Approximate values: calculated results with some random noise added.

The approximate HSE06 data give the transition level above valence band (+3/+1) for a pair made of Ti on the Si site and a vacancy on the N sublattice in β-silicon nitride as -0.1 eV.
Here the transition level above valence band (+1/0) for a pair made of Al on a lattice site and O on a lattice site in carbon (Fd-3m) is given by approximate r²SCAN as 0.8 eV.
The transition level above valence band (+1/0) for N on the O site in zirconium silicate (I4<sub>1</sub>/amd), according to approximate PBE0, is 1.62 eV.
The transition level above valence band (-1/-2) that approximate HSE06 assigns to Al on Sn's site next to Al on Sn's site in rutile SnO2 (P42/mnm) is 1.15 eV.
Approximate HSE06 predicts the transition level above valence band (0/-1) for a pair made of a vacancy on the Mg sublattice and H in an interstitial position in rock-salt magnesium oxide to be 0.8 eV.
Result for Mg on the Ge site in hexagonal germanium dioxide (remark: the host may rearrange around Mg_Ge(0)), approximate HSE06 level, transition level above valence band (0/-1): about 2.26 eV.
The approximate HSE06 number for the transition level above valence band (+5/+4) of a pair made of La on the Zr site and N on the O site in zircon-type ZrSiO<sub>4</sub> (remark: La_Zr–N_O(+5) may not be converged; La_Zr–N_O(+4) may not be converged; the host may rearrange around La_Zr–N_O(+4); the host may rearrange around La_Zr–N_O(+5)) is about 0.29 eV.
The short answer is that the approximate HSE06 transition level above valence band (+2/+1) for a pair made of Nb on the Zr site and the O self-interstitial in monoclinic zirconia (remark: Nb_Zr–O_i(+1) is lower with its parts further apart) is 0.8 eV.
Approximate r²SCAN puts the transition level above valence band (0/-1) for a pair made of B on the Si site and Ga on the Si site in 4H-silicon carbide at 0.4 eV.
For reference, the approximate HSE06 transition level above valence band (+1/0) for a pair made of Sc on the Hf site and Si on the Hf site in hafnium oxide (Pca2<sub>1</sub>) (remark: the host may rearrange around Sc_Hf–Si_Hf(+1)) is 0.97 eV.
The short answer is that the approximate r²SCAN transition level above valence band (+7/+5) for a pair made of C on the O site and N on the O site in monoclinic hafnium oxide (P2<sub>1</sub>/c) (remark: C_O–N_O(+7) may not be converged; the host may rearrange around C_O–N_O(+5); a level of C_O–N_O may be missing) is -0.78 eV.
Entry for a pair made of F on the O site and a vacancy on the La sublattice in A-type lanthanum oxide (remark: the host may rearrange around F_O–v_La(0); F_O–v_La can rearrange into a lower defect): approximate PBE0 transition level above valence band (0/-2) = about 2.2 eV.
The approximate PBE0 result for the transition level above valence band (-2/-4) of a pair made of La on the Hf site and W on the Hf site in HZO (Pc, an ordered alloy) (remark: some electrons of La_Hf–W_Hf(-4) may be the host's own) is 5.29 eV.
Applied to Al on Hf's site next to Sr on Hf's site in monoclinic HfO2 (P21/c) (remark: the host may rearrange around Al_Hf–Sr_Hf(+1); a lower state of Al_Hf–Sr_Hf(+1) may be missing; the host may rearrange around Al_Hf–Sr_Hf(0)), approximate HSE06 gives the transition level above valence band (+1/0) as about 0.32 eV.
